However they are worded, all statements below give machine-learned estimates of the named method's results, not calculations or measurements. Some random noise has been added.

Here the stepwise interstitial binding energy for interstitial F held at the Sn3V complex in Ge (remark: all defects neutral) is given by ML-hybrid DFT (HSE06) as about 1.8 eV.
Note that the ML-r2SCAN+rVV10 relaxed film-substrate work of separation for Pt(001) deposited over Cl impurities at 2.6e14 cm⁻² on matlockite-type BiOCl(001) (remark: this method failed a lab check: a work of adhesion's change between two substrates) is 0.25 J/m².
Question: For the vacancy-dopant cluster Sb2PV in Si (remark: all defects neutral), what is the overall binding energy in ML-hybrid DFT (HSE06)? Answer: 5.2 eV.
The entry for a Cu interstitial adjacent to a substitutional Zr impurity at the Zn site (Cu_{i}–Zr_{Zn}) in zinc blende ZnSe (F-43m, cubic) records the ML-hybrid DFT (HSE06) binding energy (positive if they attract) (between neutral defects) as about 0.88 eV.
For Ca(001)/Ga2O3(100) (β-gallia type) with C at 3.4 atoms per nm² between film and substrate (remark: not checked against measurements), we find the ML-DFT (r2SCAN) relaxed interfacial work of separation to be 0.8 J/m².
According to ML-hybrid DFT (HSE06), the defect-pair binding energy (all species neutral, positive for attraction) for a complex of H substituting for S and the Ga_Mo substitutional defect at nearest-neighbour separation in MoS2 monolayer equals 1.3 eV.
Next is the Zn interstitial at the junction of Mo8P5 and Si(111) (remark: an idealized interface), where ML-DFT (r2SCAN) puts the interface segregation energy at -1.8 eV.
If ML-hybrid DFT (HSE06) is used for the O_i-Ru_Be associate in wurtzite beryllia, the resulting complex binding energy for neutral defects (energy released on pairing) is 5.7 eV.
For an interface between Yb and Si(100) containing a substitutional Ge atom (remark: an idealized interface), the segregation energy per atom (most stable interface position minus a position inside the semiconductor) at the ML-DFT (r2SCAN) level of theory is 0.0 eV.
The ML-hybrid DFT (HSE06) number for the pairing energy (positive if bound) for neutral pair from neutral constituents of Ca on Ge's site next to Si on Ge's site in diamond-cubic Ge (Fd-3m) is 0.29 eV.
Turning to the Cl interstitial paired with Si at the Ti position (Cl_i–Si_Ti) in anatase (titanium(IV) oxide), the ML-hybrid DFT (HSE06) binding energy (positive if they attract) (between neutral defects) amounts to 0.2 eV.
For interstitial Pd next to interstitial Na in zinc blende SiGe (ordered mixed crystal), we find the ML-hybrid DFT (HSE06) binding energy of the complex (energy cost of separating the pair) for neutral defects to be 1.18 eV.
According to ML-hybrid DFT (HSE06), the attachment energy (one extra neutral interstitial joining a neutral cluster, positive if bound) for an extra Pd atom between lattice sites trapped by the Al3V cluster in diamond cubic Si (Fd-3m) equals 2.5 eV.
For an overlayer of Ag(111) on rock salt-type ZrN(001) with N at a dose of 5.7e14 cm^-2 at the buried interface (remark: not checked against measurements), the relaxed work of separation expected from ML-DFT (r2SCAN) is about 0.8 J/m².
With ML-hybrid DFT (HSE06), the interstitial binding energy (relative to the existing neutral cluster and a distant neutral interstitial, positive if bound) for a dopant-vacancy complex of composition CV in diamond-cubic Ge (Fd-3m) after capturing interstitial Mn is about 4.2 eV.
With the ML-DFT (r2SCAN) functional, the relaxed work of separation (impurity left on the energetically preferred surface) for an interface holding Cl impurities at 6.3e14 cm⁻² between Sn(100) and α-MoB-type WB(110) (remark: not checked against measurements) works out to 0.0 J/m².
